ML-DFT-r2SCAN gives Hf3WOs2N (Fd-3m) a bulk modulus B of 257 GPa. ML-DFT-r2SCAN predicts that tetragonal In$_{3}$Ti$_{2}$TaPt$_{8}$ (P4/mmm, #123) has a bulk modulus B of 191 GPa.